Surrogate-model predictions

With ML-HSE06, we obtain for a Cl–Cl defect pair (Cl_N–Cl_N) in hexagonal gallium nitride (remark: shallow levels aren't counted) a (4+/2+) level relative to the valence band maximum of 2.14 eV. Calculations on a Ga–Cr defect pair (Ga_Al–Crᵢ) in wurtzite aluminum nitride with ML-HSE06 (remark: shallow levels aren't counted) yield a (3+/2+) level relative to the valence band maximum of 0.52 eV. With surrogate HSE06, we obtain for I on O's site next to Ti on Hf's site in HfZrO4 (space group Pc) (an ordered alloy) (remark: shallow levels aren't counted) a (3+/1+) level relative to the valence band maximum of 1.19 eV. Calculations on a F–Mg defect pair (F_As–Mg_Ga) in zinc blende gallium arsenide (space group F4̄3m, #216) with estimated HSE06 (remark: shallow levels aren't counted) yield a (1+/0) level relative to the valence band maximum of 0.95 eV.